Task: estimate the ML-r2SCAN result for orthorhombic Ga<sub>5</sub>O<sub>3</sub>N<sub>3</sub> [Pmm2, no. 25].
Answer: B/G ratio 2.16